# Approximate values from a learned model for possibly hypothetical materials

According to ML-r²SCAN, LaTa3Ti3Sb2Pb3O22 (space group P1) has a shear modulus of 63 GPa.
At the ML-r2SCAN+rVV10 level, Sr10H12O4N2 (space group P-1) shows a shear modulus of 25 GPa.
According to ML-r²SCAN, Ba5LaMg6 (space group Immm) has a shear modulus of 11 GPa.
At the ML-r2SCAN+rVV10 level, half-Heusler LiBeAs shows a shear modulus of 64 GPa.
At the ML-r²SCAN level, MgIn2P2 (space group P63/mmc) shows a shear modulus of 32 GPa.
At the ML-r²SCAN level, TiMo (space group Pm-3m) shows a shear modulus of 24 GPa.
At the ML-r²SCAN level, Zr6OCu2 (space group P-31m) shows a shear modulus of 44 GPa.
According to ML-r²SCAN, Zr11Rh4B25 (space group P-3m1) has a shear modulus of 185 GPa.
According to ML-r²SCAN, LaAgSnTe3 (space group Cmcm) has a shear modulus of 16 GPa.
At the ML-r2SCAN+U+rVV10 level, Ti6V2NiPd3S24 (space group P-3) shows a shear modulus of 26 GPa.
At the ML-r²SCAN level, Hf2Ti6N7 (space group Fm-3m) shows a shear modulus of 159 GPa.
At the ML-r2SCAN+rVV10 level, C6H18OSi2 (space group C2/c) shows a shear modulus of 4.4 GPa.
According to ML-PBEsol, Nb6RhTi (space group P-3) has a shear modulus of 60 GPa.
At the ML-r2SCAN+U level, Ra2Cu2O5 (space group Pna21) shows a shear modulus of 18 GPa.
According to ML-r²SCAN, EuSc(BO3)2 (space group R-3) has a shear modulus of 59 GPa.
At the ML-r²SCAN level, CaZn11Ti24O60 (space group Imm2) shows a shear modulus of 61 GPa.